Predictions of a model fitted to DFT:

With ML-HSE06, we obtain for NaNb3O8 (C2/c) an estimated energy gap of 4.35 eV.
Calculations on a Cl-for-O substitution in Li$_3$SbO$_4$ (P2/c, #13) (in the growth environment that most promotes this defect) with ML-r²SCAN with HSE06 band edges (remark: further charges may be stable) yield a formation energy (E$_F$ = E$_g$/2) of 1.40 eV.
With ML-r2SCAN, we obtain for K3Ag3Bi2 (R-3m) (remark: without LO-TO splitting) a highest-frequency Γ mode without LO–TO splitting of 179 cm^-1.
Calculations on In0.5625Ga0.4375As/MgSe0.8125Te0.1875 on InP(001) with ML-HSE06 + SOC (remark: this method failed a lab check) yield a conduction band offset (second layer relative to the first layer) of 1.08 eV.
Calculations on the cubic AlSb(100)/cubic CdS(110) heterojunction with ML-r²SCAN+rVV10 with HSE06 band edges yield a valence band offset (film relative to the substrate) of 1.61 eV.
With ML-r2SCAN, we obtain for the (001) surface of Nb2Al2MoW (I4/mmm) a surface energy of 2.14 J/m².
Calculations on Ra2RuF8 (P1) with ML-HSE06 yield an estimated energy gap of 2.64 eV.
Calculations on the (100) surface of V$_4$Cr$_3$Ni (P4/mbm, #127) with ML-r2SCAN yield a surface energy of 2.60 J/m².